Surrogate-model predictions for real and hypothetical materials:

With ML-r²SCAN+rVV10, we obtain for InSe(0001) [P6̄m2]/TiO₂(101) [I4₁/amd] an interface dipole of -0.2 eV.
Calculations on Ta₅Ge₃(110)/ZnAl₂Te₄(100) with ML-r²SCAN+rVV10 yield an interface dipole of -1.2 eV.